Calculated results with some random noise added

| formula | symmetry | system | method | remark | result |
|---|---|---|---|---|---|
| rhombohedral LaAlO3 | - | Hf_{Al}–N_{O} | approximate HSE06 hybrid DFT | Hf_Al–N_O(+5) is lower with its parts further apart; Hf_Al–N_O(+5) may not be converged; Hf_Al–N_O(+4) has rearranged away from the named sites; Hf_Al–N_O(+4) may not be converged | (+5/+4) thermodynamic transition level below the conduction band edge 4.5 eV |
| m-ZrO2 | - | F_{O}–Sc_{Zr} | approximate HSE06 hybrid DFT | - | (+1/0) thermodynamic transition level below the conduction band edge 4.83 eV |
| B1 MgO | - | point defect Ti_{Mg} | approximate HSE06 hybrid DFT | - | (+1/0) thermodynamic transition level below the conduction band edge 1.56 eV |
| tungstenite (WS2) | #194 | Mo_{W}–V_{S} | approximate HSE06 hybrid DFT | - | (0/−1) thermodynamic transition level below the conduction band edge 0.92 eV |
| ferroelectric orthorhombic HfO2 | - | La_{Hf}–N_{O} | approximate HSE06 hybrid DFT | La_Hf–N_O(+4) has rearranged away from the named sites; La_Hf–N_O(+4) may not be converged | (+4/+2) thermodynamic transition level below the conduction band edge 4.6 eV |
| alpha-Al2O3 | R-3c | F on O's site next to N on O's site | approximate HSE06 hybrid DFT | - | (+1/0) thermodynamic transition level below the conduction band edge 6 eV |
| bixbyite In2O3 | #206 | Ga_{In}–N_{O} | approximate HSE06 hybrid DFT | - | (+1/0) thermodynamic transition level below the conduction band edge 0.37 eV |
| tetragonal HfSiO4 | #141 | P_{Si}–V_{Hf} | approximate HSE06 hybrid DFT | the host may rearrange around P_Si–v_Hf(+1); P_Si–v_Hf can rearrange into a lower defect | (+1/−1) thermodynamic transition level below the conduction band edge 6.2 eV |
| quartz (SiO2) | #154 | Sn_{Si}–Cu_{i} | approximate HSE06 hybrid DFT | the host may rearrange around Sn_Si–Cu_i(-1) | (+1/−1) thermodynamic transition level below the conduction band edge 3.04 eV |
| c-Si | - | As_{Si}–C_{i} | approximate HSE06 hybrid DFT | - | (0/−1) thermodynamic transition level below the conduction band edge 0.05 eV |
| monoclinic Ga2O3 | - | Cl_{O}–Si_{Ga} | approximate HSE06 hybrid DFT | at or just beyond a band edge in HSE06 | (+2/0) thermodynamic transition level below the conduction band edge -0.52 eV |
| β-Si3N4 | #176 | B_{Si}–O_{i} | approximate HSE06 hybrid DFT | B_Si–O_i(0) can rearrange into a lower defect; B_Si–O_i can rearrange into a lower defect | (0/−1) thermodynamic transition level below the conduction band edge 4.41 eV |